ML estimates for known or invented materials (not simulated directly).

ML-HSE06 on a learned potential's paths run on SrZnSi₄O₁₀ (P4/ncc, tetragonal), strontium vacancy diffusion, ion charge: 2, path: the easiest finished: migration barrier = 2.59 eV
ML-HSE06 on a learned potential's paths run on CoScS₃ (R3c, rhombohedral), interstitial scandium (Scᵢ) diffusion, ion charge: 3, path: the easiest finished: migration barrier = 1.68 eV
ML-HSE06 on a learned potential's paths run on Zn2BiSTe4 (I-42m), Zn migration by the interstitial mechanism, charge: 1, path: the easiest finished: migration barrier = 0.42 eV
ML-r2SCAN on a learned potential's paths run on Ru (P63/mmc), Ru migration by the vacancy mechanism, path: the easiest finished: migration barrier = 1.99 eV
ML-r2SCAN+rVV10 on a learned potential's paths run on Ca₄Hf₄Te₉S₃ (Pm, monoclinic), calcium vacancy diffusion, ion charge: 1, path: the easiest finished: migration barrier = 1.15 eV
ML-r2SCAN on a learned potential's paths run on Ce₂Si₆OsPt (I4mm, tetragonal), interstitial osmium (Osᵢ) diffusion, path: the easiest finished: migration barrier = 1.28 eV
ML-r2SCAN on a learned potential's paths run on WRe₆Pt (P6̄m2, hexagonal), tungsten vacancy diffusion, path: the easiest finished: migration barrier = 3.00 eV
ML-r2SCAN on a learned potential's paths run on Y₄Rh₃Au (Im3̄m, cubic), interstitial rhodium (Rhᵢ) diffusion, path: the easiest finished: migration barrier = 0.54 eV